According to ML-r²SCAN, Nb₁₂Al₃C₈ (P6₃/mcm) has a plasma frequency of 2.4 eV.